These calculated values have been blurred a little, so none is exact.

Result for the $\mathrm{C_{Si}}$-$\mathrm{Pt_{Si}}$ complex in c-Si, approximate HSE06 hybrid DFT level, complex binding energy ($\mathrm{C_{Si}}^{×}$ + $\mathrm{Pt_{Si}}^{×}$ → ($\mathrm{C_{Si}}$–$\mathrm{Pt_{Si}}$)$^{×}$, positive if bound): 0.7 eV.
Evaluating the complex binding energy ($\mathrm{N_{O}}$′ + $\mathrm{Vac_{O}}^{••}$ → ($\mathrm{N_{O}}$–$\mathrm{Vac_{O}}$)$^{•}$, positive if bound) for the $\mathrm{N_{O}}$-$\mathrm{Vac_{O}}$ complex in zircon-type HfSiO$_4$ with approximate PBE0 gives 0.9 eV.
For the complex binding energy ($\mathrm{Hf_{La}}^{•}$ + $\mathrm{Vac_{O}}^{•}$ → ($\mathrm{Hf_{La}}$–$\mathrm{Vac_{O}}$)$^{••}$, positive if bound) for the $\mathrm{Hf_{La}}$-$\mathrm{Vac_{O}}$ complex in hexagonal La$_2$O$_3$ (P-3m1), the approximate PBE0 value is about 0.4 eV.
The approximate HSE06 hybrid DFT data give the complex binding energy ($\mathrm{Ge_{Zr}}^{×}$ + $\mathrm{Vac_{Zr}}$′′ → ($\mathrm{Ge_{Zr}}$–$\mathrm{Vac_{Zr}}$)′′, positive if bound) for the $\mathrm{Ge_{Zr}}$-$\mathrm{Vac_{Zr}}$ complex in monoclinic ZrO$_2$ (remark: the host may rearrange around Ge_Zr–v_Zr(-2); the host may rearrange around v_Zr(-2); v_Zr can rearrange into a lower defect) as about 1.00 eV.
In the approximate HSE06 hybrid DFT description of the $\mathrm{O_{Se}}$-$\mathrm{Vac_{W}}$ complex in 2H-WSe$_2$, the complex binding energy ($\mathrm{O_{Se}}^{×}$ + $\mathrm{Vac_{W}}$′′′ → ($\mathrm{O_{Se}}$–$\mathrm{Vac_{W}}$)′′′, positive if bound) is 0.6 eV.
In this work, the complex binding energy ($\mathrm{H_{i}}$′ + $\mathrm{H_{i}}$′ → ($\mathrm{H_{i}}$–$\mathrm{H_{i}}$)′′, positive if bound) for the $\mathrm{H_{i}}$-$\mathrm{H_{i}}$ complex in hafnon (HfSiO$_4$) at the approximate r2SCAN meta-GGA level is -0.09 eV.
Note that the approximate HSE06 hybrid DFT complex binding energy ($\mathrm{In_{Si}}^{×}$ + $\mathrm{In_{Si}}^{×}$ → ($\mathrm{In_{Si}}$–$\mathrm{In_{Si}}$)$^{×}$, positive if bound) for the $\mathrm{In_{Si}}$-$\mathrm{In_{Si}}$ complex in diamond cubic Si (Fd-3m) is about 1.07 eV.
The approximate r2SCAN meta-GGA functional places the complex binding energy ($\mathrm{O_{C}}^{×}$ + $\mathrm{O_{C}}^{×}$ → ($\mathrm{O_{C}}$–$\mathrm{O_{C}}$)$^{×}$, positive if bound) for the $\mathrm{O_{C}}$-$\mathrm{O_{C}}$ complex in 4H-SiC at about 1.3 eV.
The approximate HSE06 hybrid DFT prediction for the complex binding energy (Fermi level at the host's own trapped hole's level, positive if bound) of the $\mathrm{Hf_{Ga}}$-$\mathrm{Zr_{Ga}}$ complex in monoclinic Ga$_2$O$_3$ is about -0.22 eV.
Evaluating the complex binding energy ($\mathrm{F_{C}}^{••}$ + $\mathrm{Vac_{Si}}^{×}$ → ($\mathrm{F_{C}}$–$\mathrm{Vac_{Si}}$)$^{••}$, positive if bound) for the $\mathrm{F_{C}}$-$\mathrm{Vac_{Si}}$ complex in 4H-SiC (P6$_3$mc) (remark: v_Si can rearrange into a lower defect) with approximate r2SCAN meta-GGA gives 3.78 eV.
In this work, the complex binding energy ($\mathrm{C_{Ge}}^{×}$ + $\mathrm{Li_{i}}^{•}$ → ($\mathrm{C_{Ge}}$–$\mathrm{Li_{i}}$)$^{•}$, positive if bound) for the $\mathrm{C_{Ge}}$-$\mathrm{Li_{i}}$ complex in diamond-cubic Ge at the approximate r2SCAN meta-GGA level is about -0.22 eV.
Density functional theory with approximate r2SCAN meta-GGA puts the complex binding energy ($\mathrm{Sc_{Al}}^{×}$ + $\mathrm{N_{i}}$′′′ → ($\mathrm{Sc_{Al}}$–$\mathrm{N_{i}}$)′′′, positive if bound) for the $\mathrm{Sc_{Al}}$-$\mathrm{N_{i}}$ complex in wurtzite AlN at about 1.03 eV.
Approximate PBE0 complex binding energy ($\mathrm{N_{O}}^{×}$ + $\mathrm{Y_{Ge}}^{×}$ → ($\mathrm{N_{O}}$–$\mathrm{Y_{Ge}}$)$^{×}$, positive if bound) for N on O's site next to Y on Ge's site in α-quartz GeO2 (P3121) (remark: N_O–Y_Ge can rearrange into a lower defect; Y_Ge can rearrange into a lower defect): 1.16 eV.
The approximate HSE06 hybrid DFT prediction for the complex binding energy (p-type limit, E$_F$ = E$_v$, positive if bound) of the $\mathrm{B_{Si}}$-$\mathrm{Sc_{Si}}$ complex in 4H-SiC (P6$_3$mc) is 1.4 eV.
The approximate PBE0 prediction for the complex binding energy ($\mathrm{Ga_{Sn}}$′ + $\mathrm{Zn_{Sn}}$′′ → ($\mathrm{Ga_{Sn}}$–$\mathrm{Zn_{Sn}}$)′′′, positive if bound) of the $\mathrm{Ga_{Sn}}$-$\mathrm{Zn_{Sn}}$ complex in rutile SnO$_2$ is about -0.5 eV.
Note on the $\mathrm{N_{O}}$-$\mathrm{Sn_{Ga}}$ complex in InGaZnO$_4$ (P2/m, an ordered alloy) (remark: the host may rearrange around N_O–Sn_Ga(+3); N_O(+5) may not be converged): complex binding energy (p-type limit, E$_F$ = E$_v$, positive if bound) with approximate HSE06 hybrid DFT is about -3.5 eV.
This section concerns the $\mathrm{B_{Si}}$-$\mathrm{O_{i}}$ complex in 4H-SiC (P6$_3$mc) (remark: B_Si–O_i(+1) can rearrange into a lower defect; B_Si–O_i can rearrange into a lower defect), whose complex binding energy ($\mathrm{B_{Si}}^{×}$ + $\mathrm{O_{i}}^{•}$ → ($\mathrm{B_{Si}}$–$\mathrm{O_{i}}$)$^{•}$, positive if bound) in approximate HSE06 hybrid DFT is 2.59 eV.
